Output of a DFT surrogate:

crystal, method, interfacial energy σ [J m⁻²]
Cr3Si contact on AlGaSb2(110), ML-DFT-r2SCAN, 1.95
TaRh3 contact on diamond(110), ML-DFT-r2SCAN, 4.39
BeAu contact on Si(111), ML-DFT-r2SCAN, 0.65
LaS contact on InGaAs2(001), ML-DFT-r2SCAN, 0.30
IrSi contact on N-terminated diamond(001), ML-DFT-r2SCAN, 3.53
PtAl2 contact on AlP(001), ML-DFT-r2SCAN, 1.14
YGe contact on Ga2AsP(001), ML-DFT-r2SCAN, -0.49
ZrRu contact on InGaAs2(110), ML-DFT-r2SCAN, 0.51